Estimates, from a fitted model

compound | ML-estimated highest optical phonon frequency [cm⁻¹]
CeFeGe is 250
GaScHo is 230
MoCrRuO7 is 950
MgNi2TeO6 is 730
Lu0.94Nb0.06H1.96N0.02 (#225) is 1300
Pd3Cl2O8 is 990
CaSb is 210
Ni6Te5O16 is 720